Machine-learning estimates, not calculations

crystal  system  method  remark  (4-/3-) level's depth below the conduction band minimum [eV]
quartz-type germania  Be–Mg complex (Be_Ge–Mg_Ge)  ML-estimated HSE06  shallow levels aren't counted  0.78